CaAg on AlGaAs2(001)
functional: ML-r2SCAN with HSE06 band edges
remark: this method failed a lab check
n-type barrier height: 0.5 eV

Zr₃Y gate on amorphous SiO₂
functional: ML-r²SCAN
remark: a learned potential made the glass
work of separation with slabs frozen at the interface geometry: 3.1 J/m^2

CoNi₂Ru₃ (space group R3̄m)
functional: ML-r²SCAN
formation energy from the elements: 0.2 eV per atom

W(111)–single-layer MoSe₂ interface
functional: ML-r2SCAN+rVV10 with HSE06 band edges
remark: this method failed a lab check
n-type barrier height: 0.7 eV

monolayer HfSe2 on Au(111)
functional: ML-r2SCAN+rVV10 with HSE06 band edges
remark: this method failed a lab check
n-type barrier height: 0.2 eV

InAlP₂(001)/Nb₃Ir interface
functional: ML-r²SCAN
interface energy E_int: 0.5 J/m^2

As₂CaSr₂(130) surface (space group Ibam)
functional: ML-r2SCAN+rVV10
surface energy: 0.7 J/m^2

CuTe(101̄1) surface (space group P6₃/mmc)
functional: ML-r²SCAN
surface energy: 0.2 J/m^2